Approximate values: calculated results with some random noise added.

Checked the approximate PBE0 complex binding energy (C_{O}^•••• + Zr_{Al}^• -> (C_{O}–Zr_{Al})^•••••, energy released on pairing) for Zr substituting for Al adjacent to C substituting for O in sapphire (aluminum(III) oxide) (remark: C_O–Zr_Al(+5) may not be converged; the host may rearrange around C_O–Zr_Al(+5); C_O(+4) may not be converged) and got -1.74 eV.
Note on the largely disordered TlW/amorphous HfO2 interface, with 2 interfacial O atoms per nm² (remark: a learned potential made the glass): unrelaxed W_sep with approximate r²SCAN is 2.14 J/m^2.
Applied to the boron dopant occupying germanium site 3 in atomic plane 1, surrounded by 1 Ti, 2 Ge and 1 Si atoms, in sample 2 of the interface between Si0.5Ge0.5 and amorphous Ti0.33(Si,Ge)0.67, approximate r²SCAN (VASP, relaxed) gives the electron injection barrier shift as about -0.18 eV.
For a Σ5(310) grain boundary in copper with phosphorus segregated to interstitial site 1, we find the approximate r²SCAN segregation energy per point defect to be -0.16 eV.
Checked the approximate HSE metastable (1-/0) charge transition level below the CBM for interstitial Cu adjacent to Ge substituting for Si in low quartz (silicon(IV) oxide) (remark: the host may rearrange around Ge_Si–Cu_i(-1)) and got 3.8 eV.
Approximate r²SCAN predicts the ΔG_seg (bulk → GB) for In solute in hcp Co at 600 K to be about -0.67 eV.
The predicted complex binding energy (Al_{Zr}′ + N_{O}^• -> (Al_{Zr}–N_{O})^×, energy released on pairing) for N substituting for O adjacent to Al substituting for Zr in monoclinic zirconium(IV) oxide (No. 14) (remark: the host may rearrange around Al_Zr–N_O(0)), using approximate HSE, is 1.30 eV.
With the approximate r²SCAN (VASP, unrelaxed, cells: 4) functional, the electron injection barrier shift for Ga for Si in plane 2 (site 2, with 4 Si as neighbours) at a contact of amorphous Ti0.33Si0.67 on Si, sample 4 works out to 0.44 eV.
Entry for P21/m PbTi3O7 (001) on top of Fm-3m CaF2 (111): approximate r²SCAN+rVV10 with HSE06 band edges VBO (PbTi3O7 relative to CaF2) = about 3.1 eV.
